Properties predicted by machine learning for materials that may not exist (not simulated directly).

compound & functional & remark & valence band discontinuity ΔE$_v$ (positive if higher in the film) [eV] \\
\hline
P4$_2$/nmc HfO$_2$(001)/Pnma Ca$_2$GeO$_4$(101) interface & ML-r2SCAN+rVV10 with HSE06 band edges & - & -0.6 \\
P-4m2 InGaSb$_2$(112) [zincblende (110)]/Fd-3m Ge(110) interface & ML-r2SCAN+rVV10 with HSE06 band edges & - & -0.2 \\
P-3m1 AgScSe$_2$(0001)/Fm-3m PbTe(110) interface, fit 2 & ML-r2SCAN+rVV10 with HSE06 band edges & - & 0.2 \\
Fm-3m AgBr(110)/P4/nmm BaZrN$_2$(001) interface & ML-r2SCAN+rVV10 with HSE06 band edges & - & -0.9 \\
P-4m2 AlGaAs$_2$(100) [zincblende (110)]/Pnma Ca$_2$GeO$_4$(010) interface & ML-r2SCAN+rVV10 with HSE06 band edges & - & 3.3 \\
C2/c Bi$_2$Se$_3$O$_{10}$(100)/Ibam Ba$_2$ZnSb$_2$(110) interface, fit 2 & ML-r2SCAN+rVV10 with HSE06 band edges & - & -3.8 \\
Ia-3 In2O3(100) on I-42d CuGaSe2(101) & ML-r2SCAN+rVV10 with HSE06 band edges & - & -2.3 \\
Fm-3m HgF$_2$(110)/Pm-3m RbMnF$_3$(110) interface & ML-r2SCAN+rVV10 with HSE06 band edges & - & -1.4 \\
Pm-3m TlCl(110) on Ima2 Ca2Al2O5(010) & ML-r2SCAN+rVV10 with HSE06 band edges & - & 0.4 \\
R-3m CuRhO$_2$(01-12)/P6$_3$/mmc MoSe$_2$(0001) interface & ML-r2SCAN+rVV10 with HSE06 band edges & - & -0.2 \\
Fm-3m SrO(100)/Pnma MoO$_3$(100) interface & ML-r2SCAN+rVV10 with HSE06 band edges & - & 2.1 \\
C2/m HgCdO2(100) on P4/nmm LaSF(001) & ML-r2SCAN+rVV10 with HSE06 band edges & - & -0.1 \\
Fm-3m CaF$_2$(111)/R3m InGaZnO$_4$(11-20) interface & ML-r2SCAN+rVV10 with HSE06 band edges & - & -2.9 \\
Pna2$_1$ CdP$_2$(100)/I-42d CuBS$_2$(103) interface & ML-r2SCAN+rVV10 with HSE06 band edges & - & 0.4 \\
I4/mmm Bi$_2$O$_2$Te(101)/P4$_2$/nmc ZrO$_2$(101) interface, fit 2 & ML-r2SCAN+rVV10 with HSE06 band edges & - & 3.8 \\
Fm-3m KBr(100)/Cm B$_4$C(010) interface & ML-r2SCAN+rVV10 with HSE06 band edges & - & -2.0 \\
R-3 MgPdF$_6$(01-12)/Fm-3m CsF(100) interface & ML-r2SCAN+rVV10 with HSE06 band edges & - & -2.7 \\
Pm-3m KMgF$_3$(100)/P-43m Cu$_3$VSe$_4$(100) interface & ML-r2SCAN+rVV10 with HSE06 band edges & - & -4.0 \\
P-3m1 BaMg$_2$Sb$_2$(0001)/Fd-3m Si(100) interface & ML-r2SCAN+rVV10 with HSE06 band edges & - & -0.1 \\
P-3m1 Li$_2$CeP$_2$(0001)/F-43m AlSb(110) interface & ML-r2SCAN+rVV10 with HSE06 band edges & - & -0.6 \\
P2$_1$/m ZrSe$_3$(001)/R-3c LaAlO$_3$(10-14) interface & ML-r2SCAN+rVV10 with HSE06 band edges & - & 1.5 \\
Fm-3m MgO(100)/I-42d CuBS$_2$(110) interface & ML-r2SCAN+rVV10 with HSE06 band edges & - & -0.2 \\
Fm-3m GeTe(100) on Pnna BiNbO4(010) & ML-r2SCAN+rVV10 with HSE06 band edges & - & 2.6 \\
I4/mmm Na$_4$OI$_2$(001)/I-42d ZnSnP$_2$(110) interface & ML-r2SCAN+rVV10 with HSE06 band edges & - & -0.2 \\
P2$_1$/m V$_2$O$_5$(001)/I-42d CuGaS$_2$(101) interface & ML-r2SCAN+rVV10 with HSE06 band edges & - & -1.9 \\
Fm-3m K$_2$Pt(111)/P-3m1 Ba$_5$Nb$_4$O$_{15}$(0001) interface & ML-r2SCAN+rVV10 with HSE06 band edges & - & 2.8 \\
P2$_1$/c HfO$_2$(11-1)/P6$_3$/mmc WS$_2$(0001) interface & ML-r2SCAN+rVV10 with HSE06 band edges & - & -2.4 \\
Ia-3 Pr2O3(110) on P42/nmc HfO2(100) & ML-r2SCAN+rVV10 with HSE06 band edges & 4f levels left out & -0.1 \\
Fm-3m SnTe(100)/P4mm BaTiO$_3$(110) interface, fit 2 & ML-r2SCAN+rVV10 with HSE06 band edges & - & 3.4 \\
P6$_3$mc CdSe(0001)A/P-3m1 SrMg$_2$As$_2$(0001) interface & ML-r2SCAN+rVV10 with HSE06 band edges & - & -0.7 \\
Fm-3m SrO(100) on F-43m CdTe(110), fit 2 & ML-r2SCAN+rVV10 with HSE06 band edges & - & -1.0 \\
Pm-3m CsCl(110)/I4$_1$/amd TaBO$_4$(100) interface & ML-r2SCAN+rVV10 with HSE06 band edges & - & 0.5 \\